Machine-learning estimates for known or invented materials (not first-principles results).

ML-r²SCAN run on As4 S8 Si1 (Aea2, orthorhombic) finished: electronic part of the relative permittivity at the r²SCAN level = 6.25
ML-r2SCAN and r2SCAN+rVV10 run on Ag2 Mg1 Se4 Sn1 (I-42m, tetragonal) finished: ε∞ = 7.61
ML-r²SCAN run on Mg2 Nb2 O9 Zn2 (P-3c1, trigonal) finished: electronic part of the relative permittivity at the r²SCAN level = 4.39
ML-r2SCAN+U and HSE06 run on La4 O12 Ra1 V3 (Pm, monoclinic) finished: ε∞ = 5.39
ML-r2SCAN and r2SCAN+rVV10 run on C5H9N2O8Bi (C222_1, orthorhombic) finished: ε∞ = 2.86
ML-r²SCAN run on Li3In3SbAsTe2Br2 (Pmm2) finished: electronic part of the relative permittivity at the r²SCAN level = 7.58
ML-r²SCAN run on Zn8As4H4Se15O5 (P-1) finished: ε∞ = 5.50
ML-HSE run on O24 Pb3 Pt3 Si6 Ti1 (R3, rhombohedral) finished: ε∞ = 4.46